Estimates, from a fitted model

# ML-estimated bandgap [eV]; ML-estimated thermal conductivity [W/(m K)]
KNa2PS4: 3.75 1.19
KGdS4: 2.38 1.63
K2SrSnS4: 3.19 1.27
SrSeF: 1.96 1.80
K4GeTe4: 1.68 0.75
Cu3NbTe2Se2: 1.57 2.47
Ta0.02V0.98BiSe2O8: 2.32 1.32
BaEu2NiS5: 1.06 1.38
Ag2ZnGeS3.94O0.06: 2.52 0.64
KLiO: 4.05 3.04
Sr3Al0.6In0.4As3: 1.25 1.07
ZnGe2(CN)6: 5.11 3.71
YMg3Be3P5: 1.25 4.59
Cs2ZrBr2Cl4: 4.05 0.56
BaTi3O6: 0.76 1.80
MnCuSb2O7: 2.08 5.9